These calculated values have been blurred a little, so none is exact

approximate HSE06 run on bulk hexagonal BN, H_i interstitial beside N replacing a B atom (remark: some electrons of N_B–H_i(-3) may be the host's own; N_B–H_i(-3) may not be converged) finished: depth of the -2/-3 level below the CBM = 0.29 eV
approximate HSE06 run on bixbyite In2O3, Al on the In sublattice immediately neighbouring Si at a site normally held by In finished: transition level below conduction band (+2/+1) = 1.8 eV
approximate HSE06 run on zinc-blende SiGe in F-43m, nearest-neighbour configuration of the F interstitial and C occupying one Si site, an ordered alloy (remark: C_Si–F_i(+1) can rearrange into a lower defect; C_Si–F_i(-1) can rearrange into a lower defect) finished: distance of the +1/-1 level below the conduction band = 1.08 eV
approximate HSE06 run on wurtzite GaN, complex of substitutional Mn on the Ga site and one P atom in place of a host N atom at nearest-neighbour separation finished: charge transition level (0/-1) below the conduction band minimum = 0.86 eV
approximate HSE06 run on β-Ga2O3, Ge on Ga's site next to S on O's site (remark: Ge_Ga–S_O(+5) may not be converged; the host may rearrange around Ge_Ga–S_O(+5)) finished: distance of the +5/+3 level below the conduction band = 3.54 eV
approximate HSE06 run on HfZrO4 in Pc, nearest-neighbor pair of a Ti_Hf substitution and a La_Zr substitution, an ordered alloy finished: E_C − ε(-1/-2) = 1.84 eV
approximate HSE06 run on polar orthorhombic HfO2, first-neighbour pair formed by one Si atom in place of a host Hf atom and Ta on the Hf sublattice (remark: some electrons of Si_Hf–Ta_Hf(-6) may be the host's own; Si_Hf–Ta_Hf(-6) may not be converged; some electrons of Si_Hf–Ta_Hf(-7) may be the host's own; Si_Hf–Ta_Hf(-7) may not be converged; the host may rearrange around Si_Hf–Ta_Hf(-6)) finished: transition level below conduction band (-6/-7) = 0.27 eV
approximate HSE06 run on monoclinic ZrO2, W on the Zr site finished: distance of the +1/0 level below the conduction band = 1.66 eV
approximate HSE06 run on theta-Al2O3, F on O's site finished: +1/-1 transition level relative to the CBM (downward) = 0.08 eV
approximate HSE06 run on c-Si, Fe at an interstitial site and one Au atom in place of a host Si atom on neighbouring sites (remark: at or just beyond a band edge in HSE06) finished: ε(+2/+1) measured down from the conduction band edge = 0.74 eV
approximate HSE06 run on zinc-blende GaP, Ga vacancy (remark: v_Ga can rearrange into a lower defect) finished: ε(-1/-2) measured down from the conduction band edge = 1.75 eV
approximate HSE06 run on zinc-blende GaAs, Sn in place of one Ga atom next to a Te_As substitution finished: +2/0 thermodynamic level below the CBM = -0.13 eV
approximate HSE06 run on germanium, In replacing a Ge atom paired with interstitial F finished: 0/-2 thermodynamic level below the CBM = -0.18 eV
approximate HSE06 run on 3C-SiC, P_Si-V_C complex finished: CBM-referenced depth of ε(+2/+1) = 1.07 eV
approximate HSE06 run on InGaZnO4 in P2/m, Hf substituting for In adjacent to a vacancy on the In sublattice, an ordered alloy (remark: the host may rearrange around Hf_In–v_In(+1); Hf_In–v_In can rearrange into a lower defect) finished: E_C − ε(+1/-1) = 2.66 eV
approximate HSE06 run on tungstenite (WS2) in P63/mmc, extra, interstitial H atom beside Mo in place of one W atom finished: ε(0/-1) measured down from the conduction band edge = 0.4 eV